{"compound": "Mn dissolved in Ni at 400 K", "method": "ML-r2SCAN", "free energy of segregation to grain boundaries [eV]": -0.2}
{"compound": "a-Nb0.9Zr0.1O2.45/ML WS2 heterojunction", "method": "ML-r²SCAN with hybrid band edges", "remark": "a learned potential made the glass; this method failed a lab check", "electron barrier [eV]": 0.0}
{"compound": "HfCo2Si2", "space_group": "I4/mmm", "method": "ML-r2SCAN", "plasma frequency [eV]": 4.6}
{"compound": "Fe(C4O4)F·2H2O", "space_group": "P21/c, #14", "method": "ML-r²SCAN+U+rVV10", "predicted band gap [eV]": 2.3}
{"compound": "HoCoAs", "space_group": "P63/mmc, #194", "method": "ML-r2SCAN", "plasma frequency [eV]": 3.0}
{"compound": "Ag8SeRh2", "space_group": "C2/m, #12", "method": "ML-r2SCAN", "plasma frequency [eV]": 3.7}
{"compound": "C12H12Br2AgN2", "space_group": "C2/c, #15", "method": "ML-r²SCAN+rVV10", "mean electron effective mass [m_e]": 7}
{"compound": "amorphous Ti47Ni32Al21 oxide", "method": "ML-r2SCAN", "remark": "a learned potential made the glass", "static dielectric constant": 19}
{"compound": "Hf3Cu3ZnBi2", "space_group": "P-62m, #189", "method": "ML-r2SCAN", "shear modulus [GPa]": 45}
{"compound": "GaSnTe", "space_group": "R-3m, #166", "system": "(10-11) surface plane", "method": "ML-r²SCAN+rVV10", "surface energy [J/m2]": 0.6}
{"compound": "ordered Ba0.5Ca0.5O2", "space_group": "P-1, #2", "system": "(1-10) surface plane, from the bulk band edges", "method": "ML-r2SCAN", "ionization energy [eV]": 3.9}
{"compound": "CuZn(110) coating on Mg-terminated KMgF3(001)", "method": "ML-r²SCAN+rVV10 with HSE06 band edges", "electron barrier [eV]": 4.8}